## Bi4O11P2 (space group Cm, #8)
ML-r²SCAN results
maximum g33 over all directions: 74 mV m/N

## Ni2O8SrV2 (space group R-3, #148), (0001) slab, from the bulk band edges
ML-r2SCAN+U results
E_vac − E_CBM: 2.5 eV

## cubic SnCaB12 (space group Fm-3m), substitutional Nd on the Sn site
ML-r2SCAN with HSE06 band edges results
remark: further charges may be stable; 4f levels left out
(+/0) thermodynamic transition level below the conduction band edge: 0.1 eV

## Ni2ScTe3 (space group P21/m, #11)
ML-r2SCAN+rVV10 results
Poisson ratio: 0.28

## BiLa4S3 (space group C2/m, #12)
ML-r2SCAN+rVV10 results
hyperbolic spectral bandwidth Δ(ħω): 0.00 eV

## Ce2FeIn4Pt (space group Amm2, #38)
ML-r²SCAN results
average interband contribution to Im(ε) in the 800–2500 nm range: 34

## As8AuBi7S24 (space group P1, #1)
ML-r2SCAN+rVV10 results
vibrational free energy F_vib at T = 50 K: 32 meV atom⁻¹

## C10H9Cl2HgN3 (space group I-4, #82)
ML-r2SCAN+rVV10 results
C66: 5 GPa